formula & space group & case & theory & remark & result \\
\hline
C6H6ZnN4O4 & P-1 & - & ML-HSE06 & - & estimated E_gap 4.29 eV \\
tetragonal AgTlCaF6 & P42nm & - & ML-r²SCAN & - & estimated E_gap 1.13 eV \\
Cs2NaErCl6 & Fm-3m & - & ML-r2SCAN+rVV10 & without LO-TO splitting & highest phonon wavenumber at q = 0 (without LO–TO splitting) 293 cm^-1 \\
cubic AuAl2 & Fm-3m & - & ML-PBEsol+SOC & - & resistivity ρ at 300 K 6.2 μΩ·cm \\
LuZnGaO4 & P21/m & - & ML-r2SCAN and PBEsol+U & - & static relative permittivity 13.5 \\
(112) orthorhombic Fe3Pt4Al surface & Pmmm & - & ML-RPBE & - & DFT (RPBE) adsorption energy for O* -0.11 eV \\
PtO2 (110) covered by NaCl (100) & - & - & ML-r2SCAN+rVV10 with HSE06 band edges & - & valence band offset of NaCl with respect to PtO2 -1.26 eV \\
ScB12C2 & Imma & - & ML-HSE06 & - & estimated E_gap 0.21 eV \\
(100) orthorhombic BaMgTa2O7 surface & Immm & from the bulk band edges & ML-r²SCAN & - & valence band maximum below the vacuum level 5.99 eV \\
monoclinic BeP2 & C2/c & - & ML-r²SCAN & - & static relative permittivity 9.2 \\
monoclinic AuRh(SO4)2 & C2/m & temperature: 300 & ML-r²SCAN & - & direction-averaged phonon thermal conductivity of the isotopically pure crystal at 300 K from the Boltzmann transport equation with r2SCAN 2.25 W m-1 K-1 \\
LaSc0.25Ga0.75O3/Pb0.5Ba0.5HfO3 heterojunction, coherently strained to (001)-oriented SrTiO3 & - & - & an ML model of a dielectric-dependent hybrid+SOC & this method failed a lab check & conduction band offset of Ba0.5Pb0.5HfO3 with respect to LaGa0.75Sc0.25O3 -2.06 eV \\
La (111) in contact with LiAlO2 (100) (γ-LiAlO2 structure) & - & - & ML-r2SCAN+rVV10 with HSE06 band edges & - & n-type Schottky barrier 1.31 eV \\
face-centered cubic Zn & - & migration of the Zn interstitial, path: the easiest & ML-r2SCAN on a learned potential's paths & - & migration energy barrier 0.01 eV \\
AlNbO4 (001) covered by Ba3Nb2O8 (01-15) & - & - & ML-r2SCAN+rVV10 with HSE06 band edges & - & valence band offset of Ba3Nb2O8 with respect to AlNbO4 0.04 eV \\
triclinic TiSn2O6 & P1 & point defect Br_i & an ML model of the study of a defect (r2SCAN, against HSE06's band edges, with one trapped carrier's self-interaction removed) & further charges may be stable & defect formation energy at mid-gap under the most favorable growth conditions 6.68 eV \\
Ge–P–Se glass (11 at.% Ge, 48 at.% P and 41 at.% Se) & - & - & ML-r2SCAN+rVV10 & a learned potential made the glass & Young's modulus (Y) 19.8 GPa \\
R-3m As(0001) on P63/mmc BN(0001) & - & - & ML-r2SCAN+rVV10 with HSE06 band edges & this method failed a lab check & n-type Schottky barrier 3.11 eV \\
Hf5Si3/GaN (0001) stack & - & - & ML-r²SCAN & - & specific interface energy γi 0.29 J/m^2 \\
bilayer of GaSnTe & - & - & ML-r2SCAN+rVV10 & this method failed a lab check & separation energy per unit area 0.243 J/m^2 \\
rhombohedral LaHf2Mg2AgRu12 & R-3m & - & ML-r²SCAN & - & free-carrier plasma frequency 3.31 eV \\
4H-SiC with a GeN0.52O1.22 overlayer & - & - & ML-r2SCAN with hybrid band edges & a learned potential made the glass; this method failed a lab check & electron injection barrier -0.29 eV \\
LaGaO3/YGaO3 heterojunction, coherently strained to (001)-oriented LaGaO3 & - & - & an ML model of a dielectric-dependent hybrid+SOC & this method failed a lab check & conduction band offset of YGaO3 with respect to LaGaO3 0.12 eV \\
TaZr6Al & R-3m & - & ML-r²SCAN & - & resistivity ρ at 300 K 93 μΩ·cm \\
Mg–Sb–Te–Se glass (21 at.% Mg, 26 at.% Sb, 9 at.% Te and 44 at.% Se) & - & - & ML-r2SCAN+D3 & a learned potential made the glass & estimated energy gap excluding band tails 1.74 eV \\
Cs2GeSi & I-4c2 & at 300 K & ML-r²SCAN & - & lattice thermal conductivity κ_pure of isotopically pure material 0.302 W m-1 K-1 \\
triclinic Zn4Ag4GeTe6 & P1 & - & ML-r2SCAN+rVV10 & - & electron effective mass 0.254 m₀ \\
Rb2SeI2Br4 & I4/mmm & - & ML-r2SCAN+U & - & E_form -0.96 eV per atom \\
cubic RaBe13 & Fm-3c & - & ML-r²SCAN & - & bulk modulus B 87 GPa \\
(10-14) rhombohedral SrSn(GaO3)2 surface & R-3 & - & ML-r2SCAN+rVV10 & - & valence band maximum below the vacuum level 6.35 eV \\
triclinic Cs6K2Nb7VO24 & P-1 & - & ML-r²SCAN & - & average linear thermal expansion coefficient at 300 K 16.8 10⁻⁶/K \\
triclinic CaNb4VO12 & P1 & - & ML-r2SCAN+U & - & electron effective mass 2.45 m₀ \\